All values below are estimates from a machine-learned model of what the named method would give, not calculations or measurements. Some random noise has been added.

Applied to P at a site normally held by Si at the interface that Si(001) forms with Nb (bcc) (remark: an idealized interface), ML-predicted r²SCAN gives the segregation energy (best interface site versus semiconductor bulk, negative values favour pile-up) as -0.37 eV.
The ML-predicted r²SCAN value of the interface segregation energy (lowest-energy interface site minus semiconductor bulk site) for the Ga/Si(110) interface with a single Au interstitial (remark: an idealized interface) is -3.14 eV.
ML-predicted r²SCAN | one Pt atom in an interstitial position at the PdIn/Ge(001) interface (remark: an idealized interface) | segregation energy per atom (most stable interface position minus a position inside the semiconductor) | about -1.59 eV
With the ML-predicted r²SCAN functional, the segregation energy per dopant atom for the Ag interstitial at the interface that Ge(001) forms with Yb3Si5 (remark: an idealized interface) works out to about -1.53 eV.
With exchange and correlation described by ML-predicted r²SCAN, the interfacial dopant segregation energy for N at an interstitial site at the Sb (arsenic type)/Si(001) interface (remark: an idealized interface) is -0.80 eV.
What does ML-predicted r²SCAN give for the segregation energy per atom (most stable interface position minus a position inside the semiconductor) of Sb occupying one Si site at the interface between Cu3Se2 and Si(110) (remark: an idealized interface)? -0.7 eV.
For the bulk-to-interface transfer energy (dopant energy at the best interface site minus that in the semiconductor) of the TaNi2/Ge(111) interface with an interstitial Pd atom (remark: an idealized interface), ML-predicted r²SCAN yields about -2.36 eV.
In the case of an interface between Ir (fcc) and Si(110) containing the Sc_i defect (remark: an idealized interface), the interface segregation energy from ML-predicted r²SCAN is -3.84 eV.
The dopant segregation energy that ML-predicted r²SCAN assigns to interstitial Li at the plane of contact between HfGe2 and Si(001) (remark: an idealized interface) is -0.60 eV.
Q: What is the ML-predicted r²SCAN segregation energy for the O interstitial at the Cd (hcp)/Si(111) interface (remark: an idealized interface)? A: -0.3 eV.
In the case of a single Ga atom replacing Si at the junction of Y5Ge3 and Si(111) (remark: an idealized interface), the dopant segregation energy (best interface site relative to the semiconductor interior, negative if the interface is preferred) from ML-predicted r²SCAN is -1.4 eV.
